Within ML-DFT (r2SCAN), HfTiCu3Ge in Cmc21 is found to have a bulk modulus B of 152 GPa.
Within ML-r2SCAN with HSE06 band edges, a Ni2Ge/4H-SiC (0001) Schottky junction (remark: this method failed a lab check) is found to have an n-type SBH of 1.4 eV.
Within ML-r2SCAN+rVV10, amorphous Hf61Y24Sr15 oxynitride with 12% N (remark: a learned potential made the glass) is found to have a Young's modulus E of 118 GPa.
Within ML-r2SCAN+rVV10, Rb2ZnZrS4 in Fddd, no. 70 is found to have a hole mass of 1.9 mₑ.
Pb (110)/MnF2 (100) was studied in ML-r2SCAN+rVV10 (remark: this method failed a lab check), where its ideal work of separation equals 0.3 J m-2.
Zr6CP2 in C2/m, no. 12 was studied in ML-r2SCAN, quasi-harmonic to first order, where its αV/3 at room temperature (r2SCAN) equals 7 ppm/K.
Within ML-DFT (r2SCAN), GeSbSeS glass (atomic ratio Ge:Sb:Se:S = 23:9:58:10) (remark: a learned potential made the glass) is found to have an ε(0) of 10.
Within ML-DFT (r2SCAN), Ru/V site exchange in VRu3 in P6_3/mmc, no. 194 (charge: 0) is found to have a defect formation energy E_form of a closely spaced antisite pair of 0.0 eV.
Within ML-r2SCAN+D3, GeAsSe glass (atomic ratio Ge:As:Se = 20:15:65) (remark: a learned potential made the glass) is found to have a predicted band gap Eg excluding band-tail states of 1.8 eV.
Within ML-r2SCAN with HSE06 band edges, a molybdenum atom occupying a vanadium lattice site (Mo(V)) in zircon-type YVO4 (optimal growth conditions for forming the defect) (remark: further charges may be stable) is found to have a defect formation energy at mid-gap of -1.2 eV.
Within ML-r2SCAN+rVV10, Tl5AcS4 in C2/m, no. 12 is found to have an enthalpy of formation of -0.9 eV/atom.
the AgSc3As2Te2(001) surface in P-4m2, no. 115 (from the bulk band edges) was studied in ML-r2SCAN+rVV10, where its IP equals 4.9 eV.